Machine-learning estimates, not calculations

Fm-3m LaMg3(110) on Cmcm TiSi2(021) by surrogate r2SCAN+rVV10 → interface separation energy 2.37 J m⁻²
W2C(111) [Pbcn]/TaRu(101) [P4/mmm] stack by surrogate r2SCAN+rVV10 → interface separation energy 4.71 J m⁻²
C(110) [Fd-3m]/PbTi3O7(100) [P2_1/m] stack by surrogate r2SCAN+rVV10 → interface separation energy 0.73 J m⁻²
P63/mmc MoS2(0001) on Fm-3m Mg2Sn(110) by surrogate r2SCAN+rVV10 → interface separation energy 0.38 J m⁻²
Sr(10-11) [P6_3/mmc]/Sr2NBr(10-14) [R-3m] stack by surrogate r2SCAN+rVV10 (remark: this method failed a lab check: work of separation) → interface separation energy 0.59 J m⁻²
Imm2 Cu2SnTe3(101) on R-3m Bi3Se4(0001) by surrogate r2SCAN+rVV10 → interface separation energy 0.46 J m⁻²
SnS(100) [Pnma]/RuAl2(001) [Fddd] stack by surrogate r2SCAN+rVV10 → interface separation energy 1.22 J m⁻²
Ge2As2Te5(0001) [P-3m1]/SrCuAs(0001) [P6_3/mmc] stack by surrogate r2SCAN+rVV10 → interface separation energy 0.94 J m⁻²
P63/mcm Nb5N6(0001) on Pm-3m ThTe(111) by surrogate r2SCAN+rVV10 → interface separation energy 3.65 J m⁻²
RuAl(110) [Pm-3m]/K2PtCl6(110) [Fm-3m] stack by surrogate r2SCAN+rVV10 (remark: this method failed a lab check: work of separation) → interface separation energy 0.83 J m⁻²
C(110) [Fd-3m]/BaSnO3(100) [Pm-3m] stack by surrogate r2SCAN+rVV10 → interface separation energy 1.58 J m⁻²
W(110) on Ta2C(01−12) (anti-CdI2 structure) by surrogate r2SCAN+rVV10 (remark: this method has passed no lab check, and failed one on pairs that react) → work of interfacial separation per unit area 4.33 J m⁻²
LaNi2(100) [Fd-3m]/YSe(100) [Fm-3m] stack by surrogate r2SCAN+rVV10 → interface separation energy 1.46 J m⁻²
YPt3(100) [Pm-3m]/NiSb(10-11) [P6_3/mmc] stack by surrogate r2SCAN+rVV10 → interface separation energy 3.43 J m⁻²
Pm-3m VIr3(100) on I4/mmm Sr3Ti2O7(001) by surrogate r2SCAN+rVV10 (remark: this method failed a lab check: work of separation) → interface separation energy 2.21 J m⁻²
CoSn(0001) [P6/mmm]/Mo(111) [Im-3m] stack by surrogate r2SCAN+rVV10 → interface separation energy 4.44 J m⁻²
TiSi2(010) [Cmcm]/AuSn(10-10) [P6_3/mmc] stack by surrogate r2SCAN+rVV10 → interface separation energy 2.18 J m⁻²
Ir(111) on top of HfSi2(101) (C49 structure) by surrogate r2SCAN+rVV10 (remark: this method has passed no lab check, and failed one on pairs that react) → work of interfacial separation per unit area 4.15 J m⁻²
Yb(100) [Fm-3m]/TaNi3(001) [Pmmn] stack by surrogate r2SCAN+rVV10 → interface separation energy 3.03 J m⁻²
Hf2Si(211) [I4/mcm]/Zr3Te(110) [I-4] stack by surrogate r2SCAN+rVV10 → interface separation energy 3.71 J m⁻²
P63/mmc BaNiO3(10-10) on R-3m Ba3P2O8(0001) by surrogate r2SCAN+rVV10 → interface separation energy 0.77 J m⁻²
AlN(10-10) [P6_3mc]/BaS3(100) [P-42_1m] stack by surrogate r2SCAN+rVV10 → interface separation energy 0.76 J m⁻²
Pbam PbZrO3(001) on I-42d CdSnAs2(100) by surrogate r2SCAN+rVV10 → interface separation energy 0.48 J m⁻²
Fm-3m Ni(111) on Pm-3m TmIn3(111) by surrogate r2SCAN+rVV10 → interface separation energy 3.02 J m⁻²